Machine-learned estimates follow: all values approximate what the named method would give, and none is a calculation or measurement. Some random noise has been added.

Q: What is the ML-r²SCAN+rVV10 work of separation (relaxed separated slabs minus the joined interface, per unit area, with the impurity on its preferred side) for the Sn(100)/CoSi2(111) interface after the addition of a sheet density of 4.9e14 F atoms per cm² (remark: this method has passed no lab check, and failed one on pairs that react)? A: about 0.8 J/m².
The predicted relaxed film-substrate work of separation for the TiN(001)/CoSi(001) junction incorporating H at 1/3 monolayer coverage (remark: not checked against measurements), using ML-DFT-r2SCAN, is 0.6 J/m².
The ML-r²SCAN+rVV10 work of separation (relaxed, with the impurity staying on whichever surface gives the lower energy) for Sr(111) in contact with Ta-terminated Ta2N(10-11) across an interface containing 14.1 atoms of B per square nanometre (remark: this method has passed no lab check, and failed one on pairs that react) is 2.5 J/m².
The ML-DFT-r2SCAN result for the interfacial work of separation (both surfaces relaxed, impurity retained by the one that binds it more strongly) of Cr(110) on Na2O(111) with an amount of H equivalent to 2/3 ML where the two meet (remark: not checked against measurements) is about 0.3 J/m².
Note that the ML-r²SCAN+rVV10 relaxed film-substrate work of separation for Sn(100) deposited over 5.7 atoms/nm² of O on LiTaO3(10-10) (remark: this method failed a lab check: a work of adhesion's change between two substrates) is 0.9 J/m².
For Sb(0001) on LaPO4(010) with 5.4 atoms/nm² of F trapped beneath the film (remark: this method failed a lab check: a work of adhesion's change between two substrates), we find the ML-r²SCAN+rVV10 relaxed work of adhesion to be 0.60 J/m².
In this work, the relaxed separation work (lower of the values for leaving the impurity on the film or on the substrate) for the Cu(111)-on-WSi2(001) interface carrying 13.4 F atoms per square nanometre (remark: not checked against measurements) at the ML-DFT-r2SCAN level is 0.3 J/m².
For the In(101)/NiSi2(110) interface after the addition of 1 ML of C (remark: this method has passed no lab check, and failed one on pairs that react), the ML-r²SCAN+rVV10 film-substrate work of separation (including relaxation, with the impurity remaining on the surface where it is more stable) is 1.1 J/m².
Based on ML-DFT-r2SCAN, the relaxed separation work for HfN(110) coated with Au(111), with a sheet density of 6.9e14 B atoms per cm² at the boundary (remark: not checked against measurements) is estimated at 2.11 J/m².
If ML-DFT-r2SCAN is used for tetragonal zirconia-type ZrO2(101) coated with Ag(001), with an amount of Ti equivalent to 0.27 ML at the boundary (remark: not checked against measurements), the resulting work of adhesion (energy per area to part the interface into relaxed surfaces, leaving the impurity where the energy is lower) is about 1.01 J/m².
In the ML-DFT-r2SCAN description of Ir(111) in contact with Ta2O5(111) across an interface containing Si at 2.0 atoms per nm² (remark: not checked against measurements), the interfacial work of separation is 0.8 J/m².
The ML-r²SCAN+rVV10 value of the relaxed work of separation (impurity left on the energetically preferred surface) for Ti(0001) bonded to WC-terminated W2C(110) with 8.8 atoms of F per square nanometre in between (remark: this method has passed no lab check, and failed one on pairs that react) is 3.24 J/m².
In this work, the work of separation (relaxed, with the impurity staying on whichever surface gives the lower energy) for the interface between Cd(0001) and YF3(010) containing C at 9.6 atoms per nm² (remark: this method failed a lab check: a work of adhesion's change between two substrates) at the ML-r²SCAN+rVV10 level is about 0.2 J/m².
ML-r²SCAN+rVV10 puts the work of separation for HfC(001) coated with In(101), with 7.6 P atoms per square nanometre at the boundary (remark: this method has passed no lab check, and failed one on pairs that react) at 0.6 J/m².
Checked the ML-r²SCAN+rVV10 relaxed work of separation (cost per unit area of detaching the film, with the impurity on the more favourable face) for an interface holding a sheet density of 1.0e15 B atoms per cm² between Co(0001) and Ti-terminated Ti5Si3(0001) (remark: this method has passed no lab check, and failed one on pairs that react) and got 3.98 J/m².
The ML-DFT-r2SCAN work of separation for TiN(001)/VB(101) with a sheet density of 1.0e15 N atoms per cm² between film and substrate (remark: not checked against measurements) is 1.22 J/m².
The ML-r²SCAN+rVV10 value of the relaxed work of separation for Pb(111) deposited over Cl at 1 monolayer coverage on NaCl(110) (remark: this method failed a lab check: a work of adhesion's change between two substrates) is 0.5 J/m².
What does ML-DFT-r2SCAN give for the relaxed separation work (lower of the values for leaving the impurity on the film or on the substrate) of Au(001) on bixbyite-type In2O3(110) with an amount of S equivalent to 1/4 ML where the two meet (remark: not checked against measurements)? 0.29 J/m².
